crystal; symmetry; theory; α (VB spin splitting) [eV Å]
CsCd(SCN)3; P21/c; ML-r2SCAN + SOC; 0.000
monoclinic Na3Hf3PaO10; P21/c; ML-r2SCAN + SOC; 0.000
SrSi2B2O8; Pnma; ML-r2SCAN + SOC; 0.000
monoclinic Pr2YScO6; P21/c; ML-r2SCAN + SOC; 0.000
triclinic C7Cl15BF3N3O3S; P-1; ML-r2SCAN + SOC; 0.000
triclinic ordered Re7Li6.5Rb0.5NO5; P-1; ML-r2SCAN + SOC; 0.000
monoclinic SrSi(NiO4)2; C2/m; ML-r2SCAN + SOC; 0.000
cubic LaLu3Ta4O16; F-43m; ML-r2SCAN + SOC; 0.054
triclinic ScBe2BBr2O4; P1; ML-r2SCAN + SOC; 0.120
monoclinic KSn; P21/c; ML-r2SCAN + SOC; 0.000
monoclinic Ac2PdSiO6; P21/c; ML-r2SCAN + SOC; 0.000
K2AgP; P21212; ML-r2SCAN + SOC; 0.085
monoclinic C5H9AgO2; P21/c; ML-r2SCAN + SOC; 0.000
monoclinic PdGeSe3; C2/m; ML-r2SCAN + SOC; 0.000
C4H4ClCsN2O3; P21/c; ML-r2SCAN + SOC; 0.000
monoclinic Cs2Ge2S5; C2/c; ML-r2SCAN + SOC; 0.000
C11H8BrN3S; P-1; ML-r2SCAN + SOC; 0.000
monoclinic CsSrPS4; P21/m; ML-r2SCAN + SOC; 0.000
Sr4SbTe2Cl; C2; ML-r2SCAN + SOC; 0.109
monoclinic Tl2LaCeSe4; P2/m; ML-r2SCAN + SOC; 0.000
Ca2Ge; Fm-3m; ML-r2SCAN + SOC; 0.000
monoclinic BaCaInGeN; P21/m; ML-r2SCAN + SOC; 0.000
rhombohedral ordered Cd2AsBr0.75Cl0.25; R-3m; ML-r2SCAN + SOC; 0.000
monoclinic C7F3Cl2N; C2/m; ML-r2SCAN + SOC; 0.000